Surrogate-model predictions for real and hypothetical materials (not calculations).

crystal & symmetry & system & method & remark & result \\
\hline
Na3Mn2US6 & C2/m & interstitial S, in the growth that favours it most & ML-r2SCAN+rVV10 with HSE06 band edges & further charges may be stable & formation energy with Fermi level in mid gap 1.36 eV \\
La$_{3}$CuGeS$_{7}$ & P6$_{3}$, No. 173 & Mn-for-La substitution, under the most favorable growth conditions for the defect & ML-r2SCAN with HSE06 band edges & further charges may be stable & formation energy with Fermi level in mid gap 0.91 eV \\
Zn3BeTe4 & P-43m & Te vacancy, in the growth that favours it most & ML-r2SCAN+rVV10 with HSE06 band edges & further charges may be stable & formation energy with Fermi level in mid gap 2.56 eV \\
HfZr$_{3}$O$_{8}$ & P1, No. 1 & Cr-for-Hf substitution, under the most favorable growth conditions for the defect & ML-r2SCAN with HSE06 band edges & further charges may be stable & formation energy with Fermi level in mid gap 0.99 eV \\
Pb$_{2}$(BO$_{3}$)Br & P321, No. 150 & F-for-O substitution, under the most favorable growth conditions for the defect & ML-r2SCAN with HSE06 band edges & further charges may be stable & formation energy with Fermi level in mid gap 0.80 eV \\
γ-Mg$_{2}$SiO$_{4}$ & - & Na interstitial defect & an ML model of the study of a defect (r2SCAN, against HSE06's band edges, with one trapped carrier's self-interaction removed) & further charges may be stable & defect's formation energy in mid-gap, under the growth that favours it 4.80 eV \\
CaZn$_{3}$O$_{4}$ & Cm, No. 8 & Li-for-Zn substitution, under the most favorable growth conditions for the defect & ML-r2SCAN with HSE06 band edges & further charges may be stable & formation energy with Fermi level in mid gap 0.73 eV \\
Mg3BN3 & P4/mmm & Li on Mg's site, in the growth that favours it most & ML-r2SCAN with HSE06 band edges & further charges may be stable & formation energy with Fermi level in mid gap 0.40 eV \\
Sr$_{6}$SnO$_{8}$ & Fm$\bar{3}$m, No. 225 & vacancy on the O sublattice, under the most favorable growth conditions for the defect & ML-r2SCAN with HSE06 band edges & further charges may be stable & formation energy with Fermi level in mid gap 0.86 eV \\
Ca3Ga2P4 & C2/c & P vacancy, in the growth that favours it most & ML-r2SCAN with HSE06 band edges & further charges may be stable & formation energy with Fermi level in mid gap 1.83 eV \\
Ba$_{2}$P$_{2}$Se$_{6}$ & P2$_{1}$/c, No. 14 & Sb-for-Se substitution, under the most favorable growth conditions for the defect & ML-r2SCAN+rVV10 with HSE06 band edges & further charges may be stable & formation energy with Fermi level in mid gap 1.60 eV \\
SrMg$_{2}$N$_{2}$ & P$\bar{3}$m1, No. 164 & O-for-N substitution, under the most favorable growth conditions for the defect & ML-r2SCAN with HSE06 band edges & further charges may be stable & formation energy with Fermi level in mid gap 0.49 eV \\
Na3RuH7 & P42/mnm & interstitial Ru, in the growth that favours it most & ML-r2SCAN with HSE06 band edges & further charges may be stable & formation energy with Fermi level in mid gap 2.80 eV \\
CaPbMg$_{14}$Te$_{16}$ & P$\bar{4}$m2, No. 115 & H interstitial defect & an ML model of the study of a defect (r2SCAN, against HSE06's band edges) & further charges may be stable & defect's formation energy in mid-gap, under the growth that favours it 1.08 eV \\
LaBiCu2O2Se2 & P4mm & F on Se's site, in the growth that favours it most & ML-r2SCAN with HSE06 band edges & further charges may be stable & formation energy with Fermi level in mid gap 1.48 eV \\
SnS & P6$_{3}$/mmc, No. 194 & Co interstitial defect, under the most favorable growth conditions for the defect & ML-r2SCAN+rVV10 with HSE06 band edges & further charges may be stable & formation energy with Fermi level in mid gap 1.74 eV \\
Hf3N4 & Pnma & interstitial H, in the growth that favours it most & ML-r2SCAN with HSE06 band edges & further charges may be stable & formation energy with Fermi level in mid gap 0.86 eV \\
Ba$_{3}$Sb$_{2}$S$_{7}$ & C2/c, No. 15 & H interstitial defect, under the most favorable growth conditions for the defect & ML-r2SCAN+rVV10 with HSE06 band edges & further charges may be stable & formation energy with Fermi level in mid gap 1.13 eV \\
C$_{8}$H$_{18}$N$_{4}$O$_{4}$ & P2$_{1}$/c, No. 14 & interstitial C, under the most favorable growth conditions for the defect & ML-r2SCAN with HSE06 band edges & further charges may be stable & formation energy with Fermi level in mid gap 3.76 eV \\
Ba$_{2}$TaN$_{3}$ & C2/c, No. 15 & vacancy on the Ta sublattice, under the most favorable growth conditions for the defect & ML-r2SCAN with HSE06 band edges & further charges may be stable & formation energy with Fermi level in mid gap 3.33 eV \\
In$_{2}$S$_{3}$ & P2$_{1}$/c, No. 14 & H interstitial defect, under the most favorable growth conditions for the defect & ML-r2SCAN+rVV10 with HSE06 band edges & further charges may be stable & formation energy with Fermi level in mid gap 0.54 eV \\
SbAlO$_{3}$ & R3c, No. 161 & Al-on-Sb antisite defect & an ML model of the study of a defect (r2SCAN, against HSE06's band edges) & further charges may be stable & defect's formation energy in mid-gap, under the growth that favours it 2.53 eV \\
Ba$_{2}$Sc$_{2}$(B$_{2}$O$_{5}$)(BO$_{3}$)$_{2}$ & C2/c, No. 15 & K-for-Ba substitution, under the most favorable growth conditions for the defect & ML-r2SCAN with HSE06 band edges & further charges may be stable & formation energy with Fermi level in mid gap -0.15 eV \\
MgCd$_{10}$Se$_{6}$S$_{5}$ & Cc, No. 9 & Ag-for-Cd substitution & an ML model of the study of a defect (r2SCAN+rVV10, against HSE06's band edges) & further charges may be stable & defect's formation energy in mid-gap, under the growth that favours it 0.68 eV \\